Surrogate-model predictions

wurtzite ZnO, first-neighbour pair formed by Cu at a site normally held by Zn and the Cu-on-Zn substitution; surrogate HSE06; binding energy of the pair in charge state -1: 0.22 eV